Machine-learning estimates, not calculations

Substitutional Sc on the B site and Ca on the B sublattice on neighbouring sites in cubic BAs [F-43m] was studied in surrogate HSE06, where its pair binding energy at total charge +1 equals 0.45 eV.
The nearest-neighbour pair of Na at an interstitial site and the Cl_i defect in silicon was studied in ML-estimated HSE06, where its binding energy for Cl_i(0) + Na_i(+1) + e⁻ → Cl_i–Na_i(0) equals 0.6 eV.
One Hf atom in place of a host Al atom in the first coordination shell of interstitial Co in corundum (Al2O3) was studied in surrogate HSE06, where its binding energy in the neutral charge state equals 1.52 eV.
The 1NN complex of Ba substituting for Zr with Ga occupying one Zr site in monoclinic ZrO2 was studied in surrogate HSE06, where its binding energy with pair and constituents neutral equals 1.72 eV.
An As_N substitution paired with Si replacing a N atom in wurtzite GaN [P63mc] was studied in surrogate HSE06, where its binding energy (positive if they attract) (As_N(0) + Si_N(+1) → As_N–Si_N(+1)) equals 0.99 eV.
The nearest-neighbour pair of substitutional Si on the O site and interstitial H in beta-Ga2O3 was studied in surrogate HSE06, where its binding energy (positive if they attract) (Fermi level at the conduction band's bottom) equals 1.83 eV.
Within ML-predicted HSE06, the K_i defect paired with a single As vacancy at nearest-neighbour distance in ZB GaAs is found to have a binding energy (attraction positive) for v_As(+1) + K_i(+1) → v_As–K_i(+2) of 0.4 eV.
Within ML-predicted HSE06, a complex of the Ge-on-Ga substitution and Ti at a site normally held by In at nearest-neighbour separation in In0.5Ga0.5As, with In and Ga in alternate (001) planes (the real alloy is mostly random) is found to have a neutral-state association energy of -0.27 eV.
Si-site vanadium paired with Si-site Ga in 4H-SiC was studied in estimated HSE06, where its binding energy of the complex for Fermi level at the valence band maximum (energy cost of separating the pair) equals 0.39 eV.
Within ML-estimated HSE06, the Fe_i-O_i complex in InGaZnO4 [P2/m] (an ordered alloy) is found to have a complex binding energy, Fe_i(+3) + O_i(0) → Fe_i–O_i(+3) of 0.45 eV.
Within ML-HSE06, C in place of one Ge atom next to K replacing a Ge atom in germanium is found to have a binding energy (positive if they attract) (C_Ge(0) + K_Ge(+1) → C_Ge–K_Ge(+1)) of 1.2 eV.
Arsenic in place of one aluminum atom paired with a vacant nitrogen site in wurtzite AlN was studied in estimated HSE06, where its binding energy in the neutral charge state equals 2.35 eV.
Within ML-HSE06, interstitial O as a nearest neighbour of Cd at a site normally held by Hf in polar orthorhombic HfO2 is found to have a fixed-charge binding energy for Cd_Hf(-2) + O_i(0) → Cd_Hf–O_i(-2) of 0.4 eV.
Within estimated HSE06, the silicon vacancy beside arsenic at an oxygen site in alpha-quartz SiO2 [P3221] is found to have an energy lowering upon pairing, As_O(-1) + v_Si(0) → As_O–v_Si(-1) of 7.97 eV.
Within surrogate HSE06, the Cd_W-N_i complex in 2H-WS2 is found to have a binding energy (positive if they attract) (between neutral defects) of 1.39 eV.
Within ML-predicted HSE06, C on In's site next to F on O's site in bixbyite In2O3 is found to have a reaction energy gain for C_In(+1) + F_O(+1) → C_In–F_O(+2) of 0.7 eV.
La on the W sublattice and one Nb atom in place of a host W atom side by side in 2H-WSe2 [P63/mmc] was studied in estimated HSE06, where its fixed-charge binding energy for La_W(-2) + Nb_W(-1) → La_W–Nb_W(-3) equals -0.77 eV.
Within ML-predicted HSE06, a missing O atom next to a Li interstitial in anatase TiO2 is found to have a binding energy (attraction positive) for v_O(+2) + Li_i(+1) → v_O–Li_i(+3) of -0.13 eV.
Within ML-HSE06, the Ga_O-P_Ge pair in α-quartz GeO2 [P3121] is found to have a charge-conserving binding energy for Ga_O(0) + P_Ge(+1) → Ga_O–P_Ge(+1) of 0.93 eV.
Within surrogate DFT-HSE06, a complex of aluminum on a lattice site and interstitial vanadium in C [Fd-3m] is found to have an association energy (Al_C^0 + vanadium_i^+2 → (Al_C–vanadium_i)^+2, positive = bound) of 2.32 eV.
A pair made of vanadium in an interstitial position and an As substitutional on In in InP was studied in ML-estimated hybrid DFT (HSE06), where its association energy (positive if bound) for n-type limit, E<sub>F</sub> = E<sub>c</sub> equals 1.09 eV.
Ga on Te's site next to O on Te's site in sphalerite-type CdTe was studied in ML-predicted HSE06, where its binding energy for Ga_Te(+3) + O_Te(0) → Ga_Te–O_Te(+3) equals 0.26 eV.
Within estimated HSE06, P on Be's site next to interstitial N in wurtzite BeO is found to have a complex binding energy with E_F at the valence band's top of -3.82 eV.
Y on the Zn sublattice paired with one S atom in an interstitial position at nearest-neighbour distance in sphalerite (ZnS) was studied in ML-estimated HSE06, where its energy released by the reaction Y_Zn(-1) + S_i(0) → Y_Zn–S_i(-1) equals 1.42 eV.